# Values estimated by a neural network for materials that may not exist (not simulated directly)

According to ML-r2SCAN+rVV10, CaHfSb2 (R-3m) has an average interband ε₂ between 800 and 2500 nm of 14.

At the ML-r2SCAN level, YMgPd2Ir2 (P-3m1) shows an average interband ε₂ between 800 and 2500 nm of 42.

At the ML-r2SCAN level, Li3Au12Ag (P4/mmm) shows an average interband ε₂ between 800 and 2500 nm of 24.

At the ML-r2SCAN level, Rh6Si5Ag (P63/mmc) shows an average interband ε₂ between 800 and 2500 nm of 26.

At the ML-r2SCAN level, Li2Ni6RhH9 (P-3m1) shows an average interband ε₂ between 800 and 2500 nm of 28.

At the ML-r2SCAN level, CoPdZn2 (P4/mmm) shows an average interband ε₂ between 800 and 2500 nm of 28.

According to ML-r2SCAN, TiPO (Immm) has an average interband ε₂ between 800 and 2500 nm of 14.

At the ML-r2SCAN level, Sr3Ag2Zn9 (Immm) shows an average interband ε₂ between 800 and 2500 nm of 47.

At the ML-r2SCAN level, Y6C2PSe3 (C2/m) shows an average interband ε₂ between 800 and 2500 nm of 0.

At the ML-r2SCAN level, Sc3NiPd2Sn3 (P-62m) shows an average interband ε₂ between 800 and 2500 nm of 22.

At the ML-r2SCAN+U level, Ra2ZrInO6 (Fm-3m) shows an average interband ε₂ between 800 and 2500 nm of 3.

At the ML-r2SCAN level, Mg6Ti9Ni9Pd2 (P-42m) shows an average interband ε₂ between 800 and 2500 nm of 43.

At the ML-r2SCAN level, AgAuTe (Pmn21) shows an average interband ε₂ between 800 and 2500 nm of 7.

According to ML-r2SCAN+rVV10, Ba2Sr4La6MnIr3 (R-3m) has an average interband ε₂ between 800 and 2500 nm of 29.

At the ML-r2SCAN level, LaZr2Ir3 (P4/mmm) shows an average interband ε₂ between 800 and 2500 nm of 39.

At the ML-r2SCAN level, Li13In3 (Fd-3m) shows an average interband ε₂ between 800 and 2500 nm of 39.